Ca2Ga2Se2O3 (space group Pbca)
functional: ML-DFT (r2SCAN)
estimated minimum direct band gap: 2.97 eV

I41/amd Sn(100) on F-43m GaAs(110)
functional: ML-r²SCAN+rVV10
d_min (film–substrate): 2.70 Å